Crystal & Symmetry & Functional & m_e* [mₑ] \\
\hline
Rb2MgPt2O6 & C2/m & ML-DFT-r2SCAN & 1.9 \\